Machine-learning estimates, not calculations

GdAlO3 (110) covered by Cu3Au (111) | surrogate r2SCAN+rVV10 (remark: this method failed a lab check: work of separation) | work of separation: 0.9 J/m²